Q: What does ML-HSE06 hybrid DFT give for a lanthanum substitutional on strontium in Sr3Ti2O7 (space group #139) (remark: further charges may be stable)?
A: The (+/0) thermodynamic transition level above the valence band edge is 3.49 eV.

Task: estimate the ML-r2SCAN+rVV10 result for monolayer WS2 on a Ru(10-10) electrode.
Answer: ideal work of separation (unrelaxed) 1.57 J/m2